AuSnTeSe2 (P-1, No. 2), neutral V_Se, Se-rich by ML-r2SCAN+rVV10 -> defect formation energy 1.04 eV
Mg2NbSb3 (C2/c, No. 15), neutral V_Sb, Sb-rich by ML-DFT (r2SCAN) -> defect formation energy 1.67 eV
K2Na2VMo3O12 (Fmmm, No. 69), neutral v_O, O-rich by ML-DFT (r2SCAN) -> defect formation energy 4.55 eV
La4Zr3O12 (P-1, No. 2), neutral V_O, O-rich by ML-DFT (r2SCAN) -> defect formation energy 6.46 eV
Ba2FeTeO6 (Immm, No. 71), neutral V_Ba, Ba-rich by ML-r2SCAN+U -> defect formation energy 6.45 eV
H3B7As3P7 (P3, No. 143), neutral V_P, P-rich by ML-DFT (r2SCAN) -> defect formation energy 3.81 eV
BaAu2Te2 (I4_1/amd, No. 141), neutral V_Te, Te-rich by ML-r2SCAN+rVV10 -> defect formation energy 2.00 eV
K2GeS6O21 (P-3), neutral O vacancy, O-rich by ML-DFT (r2SCAN) -> defect formation energy 1.71 eV
Sb3O6N (Cm, No. 8), neutral V_N, N-rich by ML-DFT (r2SCAN) -> defect formation energy 2.57 eV
ZnSn2O5 (Cmcm, No. 63), neutral V_O, O-rich by ML-DFT (r2SCAN) -> defect formation energy 3.53 eV
NbPd9Rh2 (P4/mmm), neutral Nb vacancy, Nb-rich by ML-DFT (r2SCAN) -> defect formation energy 2.97 eV
TiPd8 (I4/mmm, No. 139), neutral V_Ti, Ti-rich by ML-DFT (r2SCAN) -> defect formation energy 4.43 eV